{"compound": "RbNdSb2O7", "space_group": "P4/mmm", "method": "ML-hybrid DFT (HSE06)", "refractive index": 1.85}
{"compound": "Cs2CdCoC6N6", "space_group": "Fm-3m", "method": "ML-hybrid DFT (HSE06)", "refractive index": 1.617}
{"compound": "MnPb2SeO6", "space_group": "Fm-3m", "method": "ML-hybrid DFT (HSE06)", "refractive index": 2.40}
{"compound": "Tl2Ti4Ra3O15", "space_group": "P21/c", "method": "ML-hybrid DFT (HSE06)", "refractive index": 2.13}
{"compound": "Ba2CrP2O8", "space_group": "C2/m", "method": "ML-HSE06, on the structure from r2SCAN, of the electrons alone, at long wavelengths", "refractive index": 1.69}
{"compound": "Ag2BeGeSeS3", "space_group": "Cm", "method": "ML-DFT (r2SCAN)", "refractive index": 2.61}
{"compound": "LiLa2AgO2Se2", "space_group": "P-4m2", "method": "ML-r2SCAN, of the electrons alone, at long wavelengths", "refractive index": 2.44}
{"compound": "Ag2SrF8", "space_group": "I422", "method": "ML-hybrid DFT (HSE06)", "refractive index": 1.552}
{"compound": "mullite-type Fe4Bi2O9", "method": "ML-r2SCAN+U and PBEsol+U", "refractive index": 2.47}
{"compound": "borcarite (Ca4Mg[B4O6(OH)6](CO3)2)", "method": "ML-hybrid DFT (HSE06)", "refractive index": 1.614}
{"compound": "SiGe4S9", "space_group": "P-31m", "method": "ML-r2SCAN and r2SCAN+rVV10", "refractive index": 2.50}
{"compound": "InAl3Gd3Ca3S15", "space_group": "Pm", "method": "ML-hybrid DFT (HSE06)", "refractive index": 2.49}
{"compound": "ScAg3Se3", "space_group": "R-3", "method": "ML-r2SCAN, of the electrons alone, at long wavelengths", "refractive index": 3.17}
{"compound": "Bi2LaTe4I", "space_group": "P3m1", "method": "ML-DFT (r2SCAN)", "refractive index": 3.35}
{"compound": "Nb4Hf2Ba7O21", "space_group": "R-3m", "method": "ML-hybrid DFT (HSE06)", "refractive index": 2.08}
{"compound": "BaBi2P4O14", "space_group": "C2/c", "method": "ML-hybrid DFT (HSE06)", "refractive index": 1.76}
{"compound": "Ni3Se4O10Cl2", "space_group": "C2/m", "method": "ML-hybrid DFT (HSE06)", "refractive index": 1.89}
{"compound": "Al2Y4Sr2Si2Se15", "space_group": "Amm2", "method": "ML-hybrid DFT (HSE06)", "refractive index": 2.46}
{"compound": "Eu(TeO4)(OH)", "space_group": "P21/c", "method": "ML-hybrid DFT (HSE06)", "refractive index": 1.87}
{"compound": "VIrO4", "space_group": "P2/c", "method": "ML-r2SCAN+U and HSE06", "refractive index": 3.37}
{"compound": "NaAg5F4", "space_group": "Cm", "method": "ML-hybrid DFT (HSE06)", "refractive index": 2.24}
{"compound": "Be(N3)2", "space_group": "C2", "method": "ML-r2SCANh, of the electrons alone, at long wavelengths", "refractive index": 1.659}
{"compound": "PbTeSi2O6", "space_group": "C2/c", "method": "ML-PBEsol+U", "refractive index": 2.00}
{"compound": "CaMgCrP2O8", "space_group": "P-1", "method": "ML-r2SCAN+U and HSE06", "refractive index": 1.69}